Hg migration by the interstitial mechanism in HgPb3S4 in R3m (charge: 2, path: the easiest) was studied in ML-r²SCAN on a learned potential's paths, where its diffusion energy barrier equals 0.41 eV. Ba₄RaSr₂Ca₂BeO₁₀ in P2/m was studied in ML-DFT (r2SCAN), where its εs equals 26.9. Within ML-hybrid DFT (HSE06), S on Bi's site in Ge2SiBi3 in C2/m (remark: further charges may be stable) is found to have an ε(0/1+) − Ev of 0.47 eV. Within ML-r²SCAN+U, Lu2Ni2S7 in C2/m is found to have an estimated bandgap energy of 0.33 eV. Hydrogen diffusion via vacancies in RaH₂O₂ in I4₁/amd (ion charge: 1, path: the easiest) was studied in ML-r²SCAN on a learned potential's paths, where its diffusion energy barrier equals 0.45 eV. Sc(0001) on an YF₃(111) substrate was studied in ML-r²SCAN+rVV10 with HSE06 band edges, where its n-SBH equals 2.68 eV. F on O's site in GeO2 in P42/mnm was studied in ML-r²SCAN with HSE06 band edges (remark: further charges may be stable), where its ε(0/1+) − Ev equals 3.73 eV. Barium diffusion via vacancies in barium aluminum oxide in I4₁/a (ion charge: 2, path: the easiest) was studied in ML-r²SCAN on a learned potential's paths, where its diffusion energy barrier equals 1.63 eV. Vanadium incorporated on the tungsten sublattice in Ni₇W₄O₁₉ in C2/m was studied in an ML model of the study of a defect (r²SCAN, against HSE06's band edges) (remark: further charges may be stable), where its defect formation energy at mid-gap under the most favorable growth conditions equals 0.62 eV. a Cr₁₁Pd₁₂Cu₆(110) slab in Fm3̄m was studied in ML-DFT (r2SCAN), where its electron work function equals 4.42 eV. Bi₄Nb₂O₁₁ in P1̄ was studied in ML-DD-r²SCANH with spin-orbit coupling, where its estimated bandgap energy equals 3.86 eV. a PdCoO₂(0001) (R3̄m)/BN(0001) (P6₃/mmc) Schottky contact was studied in ML-r²SCAN+rVV10 with HSE06 band edges (remark: this method failed a lab check), where its n-SBH equals 2.32 eV.